Estimates for ideal, clean interfaces

Pm-3n Nb3Te(111) on Fm-3m PbF2(111)
functional: surrogate r2SCAN+rVV10
remark: this method failed a lab check: work of separation
interface separation energy: 2.1 J m-2

TaSe₃(10-1) covered by BaAg₅(0001)
functional: surrogate r2SCAN+rVV10
interface separation energy: 1 J m-2